Estimated by a model fitted to DFT

crystal	space group	case	method	result
wurtzite GaN	P63mc	Br in place of one N atom paired with C on the Ga site	ML-HSE06	fixed-charge binding energy for Br_N(+2) + C_Ga(+1) → Br_N–C_Ga(+3) 0.36 eV
sinoite (Si2N2O)	-	Zn_Si substitutional defect next to Mg at a site normally held by Si	ML-estimated HSE06	binding energy (positive if they attract) (Mg_Si(0) + Zn_Si(0) → Mg_Si–Zn_Si(0)) 1.42 eV
alpha-SnO	P4/nmm	C on the O sublattice immediately neighbouring As occupying one O site	ML-HSE06	binding energy at E_F = the conduction band's bottom 0.63 eV
zinc-blende GaAs	-	Mn substituting for Ga paired with a missing As atom	ML-HSE06	complex binding energy for total charge -2 0.5 eV
3C-SiC	F-43m	Nb_C-Zn_Si complex	ML-estimated HSE06	binding energy (positive if they attract) (Fermi level at the valence band's top) 2.24 eV
monoclinic HfO2	-	interstitial Co atom directly beside an extra Mn atom between lattice sites	estimated HSE06	neutral complex dissociation energy 0.55 eV
α-quartz SiO2	-	Ag on Si's site next to I on O's site	estimated HSE06	binding energy for Ag_Si(0) + I_O(+1) → Ag_Si–I_O(+1) 4.37 eV
bixbyite In2O3	-	nearest-neighbour configuration of the Fe_i defect and the Ca_In substitutional defect	ML-HSE06	neutral complex dissociation energy 2.68 eV